Estimated by a model fitted to DFT

At the surrogate r2SCAN+rVV10 level, ScF₃(110) on top of Ba₂ZnAs₂(010) shows a work of separation of 0.5 J/m^2.
According to surrogate r2SCAN+rVV10, Fe₄N(111) on top of PdSb₂(111) has a work of separation of 2.8 J/m^2.
At the surrogate r2SCAN+rVV10 level, CaS(100) on top of CuInTe₂(001) shows a work of separation of 0.3 J/m^2.
According to surrogate r2SCAN+rVV10, I4/mmm In(101) on F-43m YNiSb(110) (remark: this method failed a lab check: work of separation) has a work of separation of 1.5 J/m^2.
According to surrogate r2SCAN+rVV10, TiB(101) on top of BaMgF₄(010) (remark: this method failed a lab check: work of separation) has a work of separation of 0.9 J/m^2.
According to surrogate r2SCAN+rVV10, CuAl₂(101) on top of Mg(10-10) has a work of separation of 1.8 J/m^2.
At the surrogate r2SCAN+rVV10 level, Pm-3m VTc(110) on P-1 In4Sn3O12(01-1) (remark: this method failed a lab check: work of separation) shows a work of separation of 2.9 J/m^2.
At the surrogate r2SCAN+rVV10 level, Fd-3m ZrMo2(111) on P63/mmc Zr(0001) shows a work of separation of 5.4 J/m^2.
At the surrogate r2SCAN+rVV10 level, R-3m RbHoS2(0001) on P63/mmc LaSeF(10-12) shows a work of separation of 0.5 J/m^2.
At the surrogate r2SCAN+rVV10 level, Ta₂Ni(110) on top of CoAl(110) shows a work of separation of 4.7 J/m^2.
At the surrogate r2SCAN+rVV10 level, LaCuOSe(102) on top of InGaAs₂(100) [zincblende (110)] shows a work of separation of 0.8 J/m^2.
According to surrogate r2SCAN+rVV10, Pt₃Ge(112) on top of SnO₂(100) (remark: this method failed a lab check: work of separation) has a work of separation of 1.3 J/m^2.
According to surrogate r2SCAN+rVV10, I4/mcm Zr2Ni(101) on Fm-3m SnF3(110) (remark: this method failed a lab check: work of separation) has a work of separation of 2.9 J/m^2.
At the surrogate r2SCAN+rVV10 level, Zr₅Al₃C(10-10) on top of LaCu₂(10-11) shows a work of separation of 2.5 J/m^2.
According to surrogate r2SCAN+rVV10, Zr₅Ge₃(10-10) on top of LaGaO₃(100) (remark: this method failed a lab check: work of separation) has a work of separation of 3.1 J/m^2.
At the surrogate r2SCAN+rVV10 level, OsAs₂(101) on top of CuScS₂(11-20) shows a work of separation of 1.5 J/m^2.
At the surrogate r2SCAN+rVV10 level, MgO(100) on top of Li₂CeP₂(0001) shows a work of separation of 0.5 J/m^2.
At the surrogate r2SCAN+rVV10 level, Im-3m Ta(110) on P-421m BaSe3(100) (remark: this method failed a lab check: work of separation) shows a work of separation of 3.6 J/m^2.
At the surrogate r2SCAN+rVV10 level, monoclinic MoTe₂(001) on top of Hf₅Ge₃(10-11) shows a work of separation of 1.6 J/m^2.
According to surrogate r2SCAN+rVV10, V₃Ge(100) on top of SrS(100) (remark: this method failed a lab check: work of separation) has a work of separation of 1 J/m^2.
According to surrogate r2SCAN+rVV10, Cu₃Au(110) on top of BiAlO₃(11-20) (remark: this method failed a lab check: work of separation) has a work of separation of 1.5 J/m^2.
At the surrogate r2SCAN+rVV10 level, Pm-3n W(100) on I222 Ag2BaSnSe4(001) (remark: this method failed a lab check: work of separation) shows a work of separation of 2.5 J/m^2.
According to surrogate r2SCAN+rVV10, polar orthorhombic ZrO₂(100) on top of PrN(100) has a work of separation of 1.7 J/m^2.
At the surrogate r2SCAN+rVV10 level, tetragonal YSi₂(001) on top of NdCd(111) shows a work of separation of 2.1 J/m^2.